Estimates for ideal, clean interfaces

WS2(0001) (P6_3/mmc) covered by LaZn5(10-10) (P6/mmm); surrogate r2SCAN+rVV10 (remark: this method failed a lab check: work of separation); work of separation: 1 J/m²
Pd-terminated PdCoO2(0001) (delafossite structure) covered by Sb(0001); surrogate r2SCAN+rVV10 (remark: this method has passed no lab check, and failed one on pairs that react); work of separation: 2.61 J/m²